Compound  Symmetry  Method  Result
FrAg2F3  I4/mmm  ML-DFT-r2SCAN  electron effective mass m_n* (density of states) 0.48 mₑ
OLaSe  Pmn21  ML-r2SCAN shifted to the HSE06 gap  refractive index along the c axis at 589 nm 2.86
CoY4In5  P4/mmm  ML-DFT-r2SCAN  elastic constant C44 50.2 GPa
Rb2GeO3  C2/m  ML-r2SCAN+rVV10 shifted to the HSE06 gap  birefringence at 589 nm 0.042
Sc6Mg23C  Fm-3m  ML-DFT-r2SCAN  average interband contribution to Im(ε) in the 800–2500 nm range 58.8
MgZn2TeSe2  I-4m2  ML-r2SCAN+rVV10  pressure coefficient of the band gap dE_g/dP 73 meV/GPa
Cu2SeO5  C2/c  ML-DFT-r2SCAN  FM stabilisation energy against the most favourable competing order -24 meV per magnetic atom
MgGa2Te2Se2  C2  ML-r2SCAN+rVV10  calculated density 4.85 g/cm³